ML-DFT (PBEsol) gives the (10-10) face of IrLa₆Ge₂ (P-62m, No. 189) an electron work function of 2.60 eV.